Surrogate-model predictions

## alpha-aluminum(III) oxide, Sb_Al–Si_Al pair
surrogate HSE results
Eb for (Sb_Al–Si_Al)[+1] from Sb_Al[0] + Si_Al[+1] (positive = bound): 0.25 eV

## monoclinic hafnium(IV) oxide, Cd_Hf–Oᵢ pair
ML-predicted HSE results
Eb for Fermi level in the middle of the gap (positive = bound): -0.35 eV

## 4H-SiC (P63mc), Re on Si's site next to interstitial Ni
ML-estimated HSE results
remark: shallow levels aren't counted
charge-state transition level (-1/-2) under the CBM: 0.18 eV

## cubic diamond (carbon), F_C–Hᵢ pair
ML-predicted HSE results
Eb for (F_C–Hᵢ)[0] from F_C[0] + Hᵢ[0] (positive = bound): 4.29 eV